Neural-network predictions for materials that may not exist (not simulated directly).

junction between InPSb (18.75% Sb) and InGaAs (56.25% In), coherently strained to (001)-oriented GaSb / ML-HSE06 + SOC (remark: this method failed a lab check) / hole barrier from the first layer into the second -0.1 eV
junction between InGaAs (68.75% In) and ZnTe, coherently strained to (001)-oriented InAs0.1875P0.8125 / ML-HSE06 + SOC (remark: this method failed a lab check) / hole barrier from the first layer into the second 0.0 eV
junction between ZnCdTe (50% Zn) and ZnMgTe (43.75% Zn), coherently strained to (110)-oriented GaSb / ML-HSE06 + SOC (remark: this method failed a lab check) / hole barrier from the first layer into the second 0.5 eV
AlAs/Zn0.25Cd0.3125Mg0.4375S0.75Se0.25 on GaAs(001) / ML-HSE06 + SOC (remark: this method failed a lab check) / hole barrier from the first layer into the second 1.3 eV
Si0.125Ge0.875/AlAs on Si(001) / ML-HSE06 + SOC (remark: this method failed a lab check) / hole barrier from the first layer into the second 1.1 eV
In0.5Ga0.5As0.9375Sb0.0625/In0.125Ga0.875As0.8125Sb0.1875 on GaAs(001) / ML-HSE06 + SOC (remark: this method failed a lab check) / hole barrier from the first layer into the second 0.0 eV
Zn0.4375Cd0.5625Se/Hg0.3125Cd0.6875S0.875Se0.125 on InP(001) / ML-HSE06 + SOC (remark: this method failed a lab check) / hole barrier from the first layer into the second 0.2 eV
junction between InAs and In0.1875Al0.8125As0.8125Sb0.1875, coherently strained to (001)-oriented In0.0625Al0.875Ga0.0625As / ML-HSE06 + SOC (remark: this method failed a lab check) / hole barrier from the first layer into the second 0.4 eV